Within ML-r²SCAN+rVV10, amorphous Ta47N24H29 at 2.495 g/cm³ (remark: a learned potential made the glass) is found to have an energy of formation from the elements of -0.45 eV/atom. Within ML-r²SCAN+rVV10, the (001) surface of BiSeI (Pmmn) is found to have a surface energy of 0.11 J m-2. Within ML-r²SCAN with hybrid band edges, an a-Hf0.7Zr0.3O1.45N0.36/single-layer WS2 stack (remark: a learned potential made the glass; this method failed a lab check) is found to have a conduction band offset (CBO, Hf0.7Zr0.3O1.45N0.36 relative to WS2) of 1.48 eV. A neutral V_Al center in AlSi2 (P6222) (aluminum chemical potential at its upper limit) was studied in ML-r²SCAN, where its E_f equals 1.22 eV.